monoclinic NbOIBr(1 2 0) surface (C2) (from the bulk band edges) was studied in ML-hybrid DFT (HSE06), where its ionization potential equals 6.3 eV. orthorhombic BaC4Te2(3 0 1) surface (Pnma) (from the bulk band edges) was studied in ML-r2SCAN+rVV10, where its ionization potential equals 4.6 eV.